Estimated by a model fitted to DFT

At the ML-r²SCAN+rVV10 level, the Co₂AlSi₂(011̄1) (P3̄m1)/KNiF₃(100) (Pm3̄m) interface (remark: this method failed a lab check: work of separation) shows an ideal work of separation of 1.02 J/m².
According to ML-r²SCAN+rVV10, Cmcm V2B3(010) on I-4 Ni3P(110) has an ideal work of separation of 4.97 J/m².